According to ML-r2SCAN, ZrAlAu (space group I4mm) has an absorption cross section per unit volume of a small sphere in water from 700 to 1350 nm of 4.77 μm²/μm³. At the ML-r2SCAN level, ScZr<sub>3</sub>H<sub>2</sub> (space group P-3m1) shows an absorption cross section per unit volume of a small sphere in water from 700 to 1350 nm of 5.79 μm²/μm³. At the ML-r2SCAN level, Na2HgY (space group Cmcm) shows an absorption cross section per unit volume of a small sphere in water from 700 to 1350 nm of 5.98 μm²/μm³. At the ML-r2SCAN+rVV10 level, SrAu<sub>2</sub>LaAs (space group P2<sub>1</sub>/m) shows an absorption cross section per unit volume of a small sphere in water from 700 to 1350 nm of 6.71 μm²/μm³. At the ML-r2SCAN level, Ba<sub>7</sub>Ce<sub>3</sub>Al<sub>3</sub>Sb<sub>9</sub>Pt<sub>12</sub> (space group P2) shows an absorption cross section per unit volume of a small sphere in water from 700 to 1350 nm of 5.35 μm²/μm³. At the ML-r2SCAN level, Pd<sub>3</sub>AgGe (space group I4/mmm) shows an absorption cross section per unit volume of a small sphere in water from 700 to 1350 nm of 5.53 μm²/μm³. At the ML-r2SCAN level, Ta<sub>5</sub>Ir<sub>4</sub>Rh (space group P4/mmm) shows an absorption cross section per unit volume of a small sphere in water from 700 to 1350 nm of 8.07 μm²/μm³. According to ML-r2SCAN, Ca<sub>2</sub>ORh<sub>4</sub>As<sub>3</sub> (space group P-4m2) has an absorption cross section per unit volume of a small sphere in water from 700 to 1350 nm of 6.32 μm²/μm³. At the ML-r2SCAN level, Mg<sub>3</sub>Pd<sub>12</sub>Ag (space group I-43m) shows an absorption cross section per unit volume of a small sphere in water from 700 to 1350 nm of 4.81 μm²/μm³. According to ML-r2SCAN, Sr2LaZn9 (space group R-3m) has an absorption cross section per unit volume of a small sphere in water from 700 to 1350 nm of 3.58 μm²/μm³. At the ML-r2SCAN level, MgScZn<sub>8</sub>Ga<sub>9</sub>Pt<sub>2</sub> (space group P4mm) shows an absorption cross section per unit volume of a small sphere in water from 700 to 1350 nm of 2.79 μm²/μm³. According to ML-r2SCAN, Ta<sub>2</sub>ScRu<sub>5</sub> (space group Pbam) has an absorption cross section per unit volume of a small sphere in water from 700 to 1350 nm of 4.04 μm²/μm³. At the ML-r2SCAN level, YSr<sub>2</sub>PdPt<sub>2</sub> (space group P-3m1) shows an absorption cross section per unit volume of a small sphere in water from 700 to 1350 nm of 7.85 μm²/μm³. According to ML-r2SCAN, ordered BaPt<sub>2</sub>Sb<sub>0.5</sub>As<sub>1.5</sub> (space group P-4m2) has an absorption cross section per unit volume of a small sphere in water from 700 to 1350 nm of 7.59 μm²/μm³. At the ML-r2SCAN level, TaZn<sub>10</sub>Cu<sub>8</sub>Au (space group P-3) shows an absorption cross section per unit volume of a small sphere in water from 700 to 1350 nm of 3.32 μm²/μm³. According to ML-r2SCAN, V<sub>6</sub>PdAs (space group Pm-3) has an absorption cross section per unit volume of a small sphere in water from 700 to 1350 nm of 2.77 μm²/μm³.